Q: What does ML-r2SCAN+rVV10 give for InBa3P3 [Pnma, no. 62]?
A: The estimated band-gap deformation potential dE_g/d ln V is 1.36 eV.

Q: What does ML-r²SCAN give for TlHfO3F [P-1]?
A: The estimated band-gap deformation potential dE_g/d ln V is -4.53 eV.

Q: What does ML-r2SCAN+rVV10 give for Bi6Sr2Ba4Se9O6 [R3m, no. 160]?
A: The estimated band-gap deformation potential dE_g/d ln V is 0.55 eV.

Q: What does ML-r2SCAN+rVV10 give for AlGaScSe4 [P4/nnc, no. 126]?
A: The estimated band-gap deformation potential dE_g/d ln V is 1.08 eV.

Task: estimate the ML-r2SCAN+U result for In2SrSe4 [I41/amd, no. 141].
Answer: estimated band-gap deformation potential dE_g/d ln V -0.31 eV

Q: What does ML-r2SCAN+U give for TaC2ZrO6 [P21]?
A: The estimated band-gap deformation potential dE_g/d ln V is 0.17 eV.

Task: estimate the ML-r²SCAN result for Ga16Bi8SeS31 [P1, no. 1].
Answer: estimated band-gap deformation potential dE_g/d ln V 0.14 eV

Task: estimate the ML-r2SCAN+rVV10 result for Sr3As2 [P2/m, no. 10].
Answer: estimated band-gap deformation potential dE_g/d ln V -1.36 eV

Q: What does ML-r²SCAN give for C2HgPSeS3 [Cm, no. 8]?
A: The estimated band-gap deformation potential dE_g/d ln V is 1.28 eV.

Q: What does ML-r2SCAN+rVV10 give for C8H7N3 [P21/c, no. 14]?
A: The estimated band-gap deformation potential dE_g/d ln V is 1.29 eV.

Q: What does ML-r2SCAN+U give for CaBaGeO4 [I4mm, no. 107]?
A: The estimated band-gap deformation potential dE_g/d ln V is -7.91 eV.

Q: What does ML-r2SCAN+rVV10 give for InRb2K3Se4 [Pnma, no. 62]?
A: The estimated band-gap deformation potential dE_g/d ln V is -1.75 eV.

Q: What does ML-r²SCAN give for Ga2ZnSe3Te [P1, no. 1]?
A: The estimated band-gap deformation potential dE_g/d ln V is -2.84 eV.

Task: estimate the ML-r²SCAN result for Y4Te4O26Mo4 [P-1, no. 2].
Answer: estimated band-gap deformation potential dE_g/d ln V 3.37 eV

Q: What does ML-r2SCAN+U give for DySm3O6 [Cmc21, no. 36] (remark: 4f levels left out)?
A: The estimated band-gap deformation potential dE_g/d ln V is -0.50 eV.

Q: What does ML-r2SCAN+rVV10 give for Al2SmRbSe3O2 [R-3m, no. 166] (remark: 4f levels left out)?
A: The estimated band-gap deformation potential dE_g/d ln V is 0.43 eV.

Q: What does ML-r2SCAN+rVV10 give for Si9H19C9N [C2/c]?
A: The estimated band-gap deformation potential dE_g/d ln V is 0.79 eV.

Q: What does ML-r²SCAN give for Te16SeO47 [C2]?
A: The estimated band-gap deformation potential dE_g/d ln V is -6.56 eV.

Q: What does ML-r2SCAN+rVV10 give for SeO2I2 [Fdd2, no. 43]?
A: The estimated band-gap deformation potential dE_g/d ln V is 1.18 eV.

Q: What does ML-r²SCAN give for stillwellite-type BaBAsO5?
A: The estimated band-gap deformation potential dE_g/d ln V is -2.84 eV.

Q: What does ML-r²SCAN give for BaAs2O6 [P-31m, no. 162]?
A: The estimated band-gap deformation potential dE_g/d ln V is -6.89 eV.

Task: estimate the ML-r2SCAN+U result for Ca2GaTiO5 [Cc].
Answer: estimated band-gap deformation potential dE_g/d ln V 1.36 eV

Q: What does ML-r²SCAN give for InSrSbO [P63mc, no. 186]?
A: The estimated band-gap deformation potential dE_g/d ln V is -2.03 eV.

Task: estimate the ML-r²SCAN result for BaB12F12 [P31c, no. 159].
Answer: estimated band-gap deformation potential dE_g/d ln V -0.59 eV